Machine-learning estimates for real and hypothetical materials (not simulated directly)

- Mg3In2Sn3 [Cmcm]: ML-DFT-r2SCAN density of states at the Fermi energy including spin-orbit interaction 0.43 per eV per atom
- Ge4 Pd1 Sr2 Zn3 [P-4m2]: ML-DFT-r2SCAN density of states at the Fermi energy including spin-orbit interaction 0.34 per eV per atom